Estimates for ideal, clean interfaces

formula, method, remark, work of separation [J/m^2]
P63/mmc Cd(0001) on Fd-3m LaPt2(110), surrogate r²SCAN+rVV10, -, 2.1
film of Co2Al9 (011) (P21/c) on MgB2 (10-10) (P6/mmm), surrogate r²SCAN+rVV10, -, 3.62
film of PdHg (101) (P4/mmm) on Hf3Si2 (110) (P4/mbm), surrogate r²SCAN+rVV10, -, 3.54
film of ZrTe (10-10) (P-6m2) on IrSi (011) (Pnma), surrogate r²SCAN+rVV10, -, 0.81
film of NbPd3 (112) (I4/mmm) on CoSi2 (111) (Fm-3m), surrogate r²SCAN+rVV10, -, 3.58
film of Ti (10-11) (P63/mmc) on BaO (100) (Fm-3m), surrogate r²SCAN+rVV10, this method failed a lab check: work of separation, 1.91
film of PdCu3 (110) (Pm-3m) on ScGe (111) (Cmcm), surrogate r²SCAN+rVV10, -, 2.83
film of BiGaO3 (010) (Pcca) on ZnSnF6 (01-12) (R-3), surrogate r²SCAN+rVV10, -, 0.31
film of Ti4O5 (100) (I4/m) on InGaO3 (10-10) (P63/mmc), surrogate r²SCAN+rVV10, this method failed a lab check: work of separation, 2.28
film of Ni3Se2 (10-11) (R32) on BaAg5 (0001) (P6/mmm), surrogate r²SCAN+rVV10, -, 1.38
film of Hf2Ge (211) (I4/mcm) on HoMg (100) (Pm-3m), surrogate r²SCAN+rVV10, -, 2.57
film of TaAs2 (10-1) (C2/m) on MgV2O6 (10-1) (C2/m), surrogate r²SCAN+rVV10, this method failed a lab check: work of separation, 0.76
film of SrMg (111) (Pm-3m) on Mn5Ge3 (10-10) (P63/mcm), surrogate r²SCAN+rVV10, -, 1.92
film of TmAu (100) (Pm-3m) on Ge (100) (Fd-3m), surrogate r²SCAN+rVV10, this method failed a lab check: work of separation, 2.63
film of TaP (001) (I41md) on NbAs (001) (I41md), surrogate r²SCAN+rVV10, -, 6.48
RuAl (110)/La2SiO5 (−101) (X1 oxyorthosilicate structure) interface, surrogate r²SCAN+rVV10, this method failed a lab check: a work of adhesion's change between two substrates, 1.21
film of CsBr (110) (Pm-3m) on LaLuO3 (100) (Pnma), surrogate r²SCAN+rVV10, -, 0.68
P63/mmc Ti2GaN(0001) on Fm-3m TiN(100), surrogate r²SCAN+rVV10, -, 3.08
film of Ti3O (0001) (P-31c) on BaF2 (111) (Fm-3m), surrogate r²SCAN+rVV10, this method failed a lab check: work of separation, 1.12
film of In (101) (I4/mmm) on BaCu2O2 (001) (I41/amd), surrogate r²SCAN+rVV10, this method failed a lab check: work of separation, 1.15
film of Ta2Ni (211) (I4/mcm) on BeO (11-20) (P63mc), surrogate r²SCAN+rVV10, this method failed a lab check: work of separation, 1.29
film of CdAs2O6 (10-12) (P-31m) on K2PtCl4 (001) (P4/mmm), surrogate r²SCAN+rVV10, -, 0.49
film of ScPd3 (110) (Pm-3m) on Pd (110) (Fm-3m), surrogate r²SCAN+rVV10, -, 4.77
P21/c MoO2(010) on Fdd2 PtF4(100), surrogate r²SCAN+rVV10, this method failed a lab check: work of separation, 2.99
Cmcm LaRh(010) on F-43m InP(110), surrogate r²SCAN+rVV10, this method failed a lab check: work of separation, 1.42
film of ScPd3 (111) (Pm-3m) on Y2C (0001) (R-3m), surrogate r²SCAN+rVV10, -, 3.14
In (101)/LaInO3 (010) (orthorhombic perovskite structure) interface, surrogate r²SCAN+rVV10, this method failed a lab check: a work of adhesion's change between two substrates, 1.96
film of ZrRh3 (111) (Pm-3m) on PtF4 (010) (Fdd2), surrogate r²SCAN+rVV10, this method failed a lab check: work of separation, 4.23
film of Pd3Sn (100) (Pm-3m) on GeSe (100) (Pnma), surrogate r²SCAN+rVV10, this method failed a lab check: work of separation, 1.92
AgMg (110)/ZrSi (210) (FeB structure) interface, surrogate r²SCAN+rVV10, "this method has passed no lab check, and failed one on pairs that react", 2.13
film of Co (110) (Fm-3m) on Ti5Si3 (10-10) (P63/mcm), surrogate r²SCAN+rVV10, -, 4.73
film of TaSb2 (10-1) (C2/m) on ZnV2O6 (001) (C2/m), surrogate r²SCAN+rVV10, this method failed a lab check: work of separation, 0.56